Calculated results with some random noise added

approximate HSE06 predicts that F on the O sublattice paired with the H interstitial at nearest-neighbour distance in ZrSiO4 [I41/amd] has a reaction energy gain for F_O(+1) + H_i(-1) → F_O–H_i(0) of 1.15 eV. approximate HSE06 hybrid DFT predicts that scandium at the silicon position paired with vanadium at the silicon position in 4H-silicon carbide has a binding energy Eb for neutral defects (positive if bound) of 1 eV. approximate HSE06 predicts that N on O's site next to Si on La's site in hexagonal La2O3 [P-3m1] (remark: the host may rearrange around N_O(+1)) has an energy gain upon N_O(+1) + Si_La(+1) → N_O–Si_La(+2) of 0.39 eV. approximate HSE06 gives the nearest-neighbour pair of substitutional Ti on the Hf site and a single H interstitial in HfZrO4 [Pc] (an ordered alloy) a binding energy (positive if they attract) (Ti_Hf(-1) + H_i(+1) → Ti_Hf–H_i(0)) of 0.85 eV. approximate HSE06 predicts that a single Si vacancy and one Al atom in place of a host Si atom on neighbouring sites in diamond cubic Si [Fd-3m] has a binding energy (positive if they attract) (Al_Si(-1) + v_Si(-1) → Al_Si–v_Si(-2)) of 1.23 eV. approximate HSE06 predicts that the Na_Ca-F_i pair in fluorite CaF2 has a binding energy (positive if they attract) (Fermi level at mid-gap) of -0.61 eV. approximate HSE06 gives aluminum substituting for carbon next to tin on the carbon site in C [Fd-3m] a binding energy (positive if they attract) (Al_C(-1) + Sn_C(0) → Al_C–Sn_C(-1)) of -2.16 eV. approximate HSE06 gives the nearest-neighbour pair of a single Sn atom replacing Ge and the O interstitial in diamond-cubic Ge an equilibrium binding energy at mid-gap of -0.22 eV. approximate HSE06 gives the nearest-neighbour pair of substitutional Be on the Al site and Mg occupying one Al site in wurtzite AlN a stabilization energy of the pair in Be_Al(0) + Mg_Al(0) → Be_Al–Mg_Al(0) of 0.25 eV. approximate HSE06 predicts that C occupying one Si site paired with C occupying one Si site at nearest-neighbour distance in α-quartz SiO2 (remark: C_Si–C_Si(0) may not be converged) has a neutral binding energy of -0.64 eV. approximate HSE06 gives Al on Si's site next to C on N's site in Si2N2O [Cmc21] a neutral binding energy of 0.28 eV. approximate HSE06 predicts that the nearest-neighbour pair of N at a site normally held by O and the La_Hf substitutional defect in HfSiO4 [I41/amd] (remark: the host may rearrange around La_Hf–N_O(+3)) has a binding energy of the +3 complex of 2.38 eV. approximate HSE06 gives strontium at a zirconium site beside gallium on the zirconium site in monoclinic ZrO2 a binding energy with the Fermi level at the conduction band's bottom of 0.32 eV. approximate HSE06 gives the Sr-on-Hf substitution and an extra Li atom between lattice sites on neighbouring sites in m-HfO2 (remark: the host may rearrange around Sr_Hf(0)) a binding energy (positive if they attract) (between neutral defects) of 4.37 eV. approximate HSE06 predicts that the nearest-neighbour pair of F occupying one O site and the Al_Mg substitutional defect in rock-salt MgO has a fixed-charge binding energy for Al_Mg(+1) + F_O(+1) → Al_Mg–F_O(+2) of -0.53 eV. approximate HSE06 predicts that one Mg atom in place of a host Ti atom immediately neighbouring Mg occupying one Ti site in anatase TiO2 [I41/amd] has a complex binding energy for total charge -4 of -0.36 eV. approximate HSE06 predicts that the C_O-Ge_Al complex in α-Al2O3 (remark: C_O–Ge_Al(-3) has rearranged away from the named sites) has a binding energy for C_O(-2) + Ge_Al(-1) → C_O–Ge_Al(-3) of 0.5 eV. approximate HSE06 gives beryllium replacing a boron atom next to a V_B vacancy in hexagonal BN (remark: Be_B–v_B(-3) may not be converged; Be_B–v_B can rearrange into a lower defect; v_B can rearrange into a lower defect) a fixed-charge binding energy (q = -3) of -0.62 eV. approximate HSE06 predicts that F occupying one O site directly beside the Ta_Sn substitutional defect in rutile SnO2 has a binding energy for all-neutral constituents of -0.23 eV. approximate HSE06 gives N on the P sublattice and the Be-on-In substitution side by side in zinc-blende InP a binding energy with the Fermi level at mid-gap of -0.26 eV. approximate HSE06 gives W on In's site next to Zn on Ga's site in crystalline InGaZnO4, with Ga and Zn ordered in rows (remark: W_In(+3) may not be converged) a binding energy for W_In(+3) + Zn_Ga(-1) → W_In–Zn_Ga(+2) of 0.66 eV. approximate HSE06 gives one N atom in place of a host Te atom directly beside a vacant Zn site in zinc-blende ZnTe (remark: N_Te–v_Zn(+2) can rearrange into a lower defect; the host may rearrange around N_Te–v_Zn(+2); N_Te–v_Zn can rearrange into a lower defect) a pair binding energy (N_Te(-1) + v_Zn(0) + 3 h⁺ → N_Te–v_Zn(+2)) of 1.24 eV. approximate HSE06 predicts that the F_S-P_S complex in bulk 2H-MoS2 has a binding energy (attraction positive) for F_S(+1) + P_S(-1) → F_S–P_S(0) of 0.18 eV. approximate HSE06 predicts that Sn on In's site next to Zn on In's site in bixbyite In2O3 has a binding energy associated with Sn_In(+1) + Zn_In(-1) → Sn_In–Zn_In(0) of 0.56 eV.